Estimates from a network trained on simulations (not calculations):

Nitrogen substituting for oxygen (NO) in Ba₃W₂O₉ (#167) (under the most favorable growth conditions for the defect) was studied in ML-r2SCAN with HSE06 band edges (remark: further charges may be stable), where its ΔHf (EF = E_VBM + Eg/2) equals 2.00 eV.
Within ML-r2SCAN with HSE06 band edges, Mn on Sc's site in YSc3O6 (Ia-3) (in the growth that favours it most) (remark: further charges may be stable) is found to have a ΔHf (EF = E_VBM + Eg/2) of 0.68 eV.
Within ML-r2SCAN with HSE06 band edges, a sulfur vacancy (VS) in YSc₃S₆ (#11) (under the most favorable growth conditions for the defect) (remark: further charges may be stable) is found to have a ΔHf (EF = E_VBM + Eg/2) of -0.46 eV.
Within ML-r2SCAN with HSE06 band edges, oxygen substituting for arsenic (OAs) in UAs₂ (#205) (under the most favorable growth conditions for the defect) (remark: further charges may be stable) is found to have a ΔHf (EF = E_VBM + Eg/2) of 1.80 eV.
Holmium substituting for yttrium (HoY) in Y₂Ge₂O₇ (#227) was studied in an ML model of the study of a defect (r2SCAN, against HSE06's band edges, with one trapped carrier's self-interaction removed) (remark: further charges may be stable), where its energy of formation of the defect with the Fermi energy at the gap centre, in the growth limit that favours it equals -0.05 eV.
A silver-on-indium antisite (AgIn) in AgCd₂InS₄ (#121) (under the most favorable growth conditions for the defect) was studied in ML-r2SCAN+rVV10 with HSE06 band edges (remark: further charges may be stable), where its ΔHf (EF = E_VBM + Eg/2) equals 1.39 eV.
Within ML-r2SCAN+rVV10 with HSE06 band edges, a copper vacancy (VCu) in Cu₂Sb₂Te₃As₂S₃ (#12) (under the most favorable growth conditions for the defect) (remark: further charges may be stable) is found to have a ΔHf (EF = E_VBM + Eg/2) of 0.07 eV.
Within ML-r2SCAN with HSE06 band edges, nitrogen substituting for oxygen (NO) in Sr₂Bi₂O₅ (#11) (under the most favorable growth conditions for the defect) (remark: further charges may be stable) is found to have a ΔHf (EF = E_VBM + Eg/2) of 3.11 eV.
C on O's site in MgIn2SiO6 (P21/c) (in the growth that favours it most) was studied in ML-r2SCAN with HSE06 band edges (remark: further charges may be stable), where its ΔHf (EF = E_VBM + Eg/2) equals 4.09 eV.
Within ML-r2SCAN with HSE06 band edges, lithium substituting for magnesium (LiMg) in Mg₃OS₂ (#71) (under the most favorable growth conditions for the defect) (remark: further charges may be stable) is found to have a ΔHf (EF = E_VBM + Eg/2) of -0.40 eV.
Within ML-r2SCAN with HSE06 band edges, fluorine substituting for oxygen (FO) in BaAl₄O₇ (#62) (under the most favorable growth conditions for the defect) (remark: further charges may be stable) is found to have a ΔHf (EF = E_VBM + Eg/2) of -0.76 eV.
Fluorine substituting for oxygen (FO) in ZnSn₂O₅ (#63) (under the most favorable growth conditions for the defect) was studied in ML-r2SCAN with HSE06 band edges (remark: further charges may be stable), where its ΔHf (EF = E_VBM + Eg/2) equals -1.04 eV.
Within ML-r2SCAN with HSE06 band edges, a boron vacancy (VB) in Y₂WMoB₈ (#26) (under the most favorable growth conditions for the defect) (remark: further charges may be stable) is found to have a ΔHf (EF = E_VBM + Eg/2) of 2.17 eV.
Within ML-r2SCAN+rVV10 with HSE06 band edges, aluminum substituting for silicon (AlSi) in Pr₂Si₂S₇ (#14) (under the most favorable growth conditions for the defect) (remark: further charges may be stable) is found to have a ΔHf (EF = E_VBM + Eg/2) of 0.00 eV.
Within an ML model of the study of a defect (r2SCAN+rVV10, against HSE06's band edges), nitrogen substituting for selenium (NSe) in Ag₂MgGeSe₄ (#82) (remark: further charges may be stable) is found to have an energy of formation of the defect with the Fermi energy at the gap centre, in the growth limit that favours it of 2.75 eV.
Within ML-r2SCAN+rVV10 with HSE06 band edges, a scandium vacancy (VSc) in BiScTe₃ (#160) (under the most favorable growth conditions for the defect) (remark: further charges may be stable) is found to have a ΔHf (EF = E_VBM + Eg/2) of -0.05 eV.
Al vacancy in Sm3NiAlS7 (P63) (in the growth that favours it most) was studied in ML-r2SCAN with HSE06 band edges (remark: further charges may be stable), where its ΔHf (EF = E_VBM + Eg/2) equals 1.86 eV.
Within ML-r2SCAN with HSE06 band edges, a zinc-on-nickel antisite (ZnNi) in NiZnO₂ (#33) (under the most favorable growth conditions for the defect) (remark: further charges may be stable) is found to have a ΔHf (EF = E_VBM + Eg/2) of 0.08 eV.
Silicon substituting for phosphorus (SiP) in Cu₄SnP₁₀ (#160) (under the most favorable growth conditions for the defect) was studied in ML-r2SCAN with HSE06 band edges (remark: further charges may be stable), where its ΔHf (EF = E_VBM + Eg/2) equals 1.07 eV.
Arsenic substituting for selenium (AsSe) in ordered Mg₀.₂₅Zn₀.₇₅Se (#215) was studied in an ML model of the study of a defect (r2SCAN, against HSE06's band edges) (remark: further charges may be stable), where its energy of formation of the defect with the Fermi energy at the gap centre, in the growth limit that favours it equals 0.82 eV.
Within ML-r2SCAN+rVV10 with HSE06 band edges, interstitial K in KSmS2 (R-3m) (in the growth that favours it most) (remark: further charges may be stable) is found to have a ΔHf (EF = E_VBM + Eg/2) of 0.65 eV.
A hydrogen interstitial (Hᵢ) in o-HfO₂ (#29) (under the most favorable growth conditions for the defect) was studied in ML-r2SCAN with HSE06 band edges (remark: further charges may be stable), where its ΔHf (EF = E_VBM + Eg/2) equals 1.28 eV.
Within ML-r2SCAN with HSE06 band edges, ruthenium substituting for tungsten (RuW) in WO₃ (#60) (under the most favorable growth conditions for the defect) (remark: further charges may be stable) is found to have a ΔHf (EF = E_VBM + Eg/2) of 2.27 eV.
Within ML-r2SCAN with HSE06 band edges, tungsten substituting for gallium (WGa) in ordered Ga₀.₂₅Al₀.₇₅P (#215) (under the most favorable growth conditions for the defect) (remark: further charges may be stable) is found to have a ΔHf (EF = E_VBM + Eg/2) of 2.45 eV.
Within ML-r2SCAN with HSE06 band edges, interstitial K in KBaBiWO6 (P21/m) (in the growth that favours it most) (remark: further charges may be stable) is found to have a ΔHf (EF = E_VBM + Eg/2) of 2.01 eV.
Within ML-r2SCAN+rVV10 with HSE06 band edges, magnesium substituting for tin (MgSn) in stannite-type Cu₂CdSnTe₄ (under the most favorable growth conditions for the defect) (remark: further charges may be stable) is found to have a ΔHf (EF = E_VBM + Eg/2) of 0.99 eV.
Te vacancy in Sb2Te2Se (R-3m) (in the growth that favours it most) was studied in ML-r2SCAN+rVV10 with HSE06 band edges (remark: further charges may be stable), where its ΔHf (EF = E_VBM + Eg/2) equals 1.24 eV.
Within ML-r2SCAN+rVV10 with HSE06 band edges, a bismuth-on-barium antisite (BiBa) in BaBi₂S₄ (#12) (under the most favorable growth conditions for the defect) (remark: further charges may be stable) is found to have a ΔHf (EF = E_VBM + Eg/2) of -0.13 eV.
Within ML-r2SCAN with HSE06 band edges, a zirconium vacancy (VZr) in CaZr₂TeO₈ (#65) (under the most favorable growth conditions for the defect) (remark: further charges may be stable) is found to have a ΔHf (EF = E_VBM + Eg/2) of 5.45 eV.
Interstitial H in Y3BSe6 (Cmc21) (in the growth that favours it most) was studied in ML-r2SCAN with HSE06 band edges (remark: further charges may be stable), where its ΔHf (EF = E_VBM + Eg/2) equals 1.38 eV.
Within an ML model of the study of a defect (r2SCAN, against HSE06's band edges), a chlorine interstitial (Clᵢ) in GeSe₂ (#122) (remark: further charges may be stable) is found to have an energy of formation of the defect with the Fermi energy at the gap centre, in the growth limit that favours it of 1.65 eV.
Within an ML model of the study of a defect (r2SCAN, against HSE06's band edges, with one trapped carrier's self-interaction removed), a hydrogen interstitial (Hᵢ) in MgO (#194) (remark: further charges may be stable) is found to have an energy of formation of the defect with the Fermi energy at the gap centre, in the growth limit that favours it of 1.91 eV.